Surrogate-model predictions

We ran ML-r2SCAN+rVV10 on Fm-3m Ac(110) on P6/mmm CoSn(10-10) and found that its work of separation is 2.63 J/m². When tetragonal Ni2B(110)/tetragonal InPS4(100) is calculated with ML-r2SCAN+rVV10 (remark: this method failed a lab check: work of separation), the work of separation is 1.98 J/m². We ran ML-r2SCAN+rVV10 on α-SnWO4(010)/cubic Mg2Sn(111) and found that its work of separation is 0.76 J/m². When orthorhombic AlO2H(100)/tetragonal Ba3TiS5(001) is calculated with ML-r2SCAN+rVV10, the work of separation is 0.7 J/m². We ran ML-r2SCAN+rVV10 on hexagonal PtSb(10-10)/cubic NiMnSb(111) and found that its work of separation is 2.3 J/m². When cubic Mo3Ge(111)/tetragonal RbAlF4(100) is calculated with ML-r2SCAN+rVV10 (remark: this method failed a lab check: work of separation), the work of separation is 0.72 J/m². When tetragonal TiSb2(101)/bcc K(110) is calculated with ML-r2SCAN+rVV10, the work of separation is 0.97 J/m². We ran ML-r2SCAN+rVV10 on P6/mmm AlB2(10-12) on Fm-3m CaS(100) (remark: this method failed a lab check: work of separation) and found that its work of separation is 0.76 J/m². When hexagonal PdTe(10-10)/cubic MgAl2O4(110) is calculated with ML-r2SCAN+rVV10 (remark: this method failed a lab check: work of separation), the work of separation is 0.65 J/m². We ran ML-r2SCAN+rVV10 on rock-salt HgPo(110)/hcp Tl(10-11) and found that its work of separation is 0.98 J/m². We ran ML-r2SCAN+rVV10 on the interface between CoAl(110) and spinel-structured ZnGa2O4(001) (remark: this method failed a lab check: a work of adhesion's change between two substrates) and found that its work of separation is 1.35 J/m². We ran ML-r2SCAN+rVV10 on hexagonal Si3N4(0001)/trigonal La2O3(0001) and found that its work of separation is 3.25 J/m².